Formula; Functional; Schottky barrier Φ_n [eV]
YF3(010) covered by Li(110); ML-r2SCAN+rVV10 with HSE06 band edges; 2.21
Pt(001) on ZrSiO4(101) (zircon structure); ML-r2SCAN+rVV10 with HSE06 band edges; 3.61
Y2SiO5(001) covered by Sc(0001); ML-r2SCAN+rVV10 with HSE06 band edges; 1.84
La2SiO5(100) covered by Fe(110); ML-r2SCAN+rVV10 with HSE06 band edges; 2.27
LiF(110) covered by Cr(110); ML-r2SCAN+rVV10 with HSE06 band edges; 5.23
LiCl(110) covered by Na(110); ML-r2SCAN+rVV10 with HSE06 band edges; 2.32
Ca-ended CaSnO3(010) covered by Cu(111); ML-r2SCAN+rVV10 with HSE06 band edges; 0.78
Li2O(111) covered by Au(001); ML-r2SCAN+rVV10 with HSE06 band edges; 5.16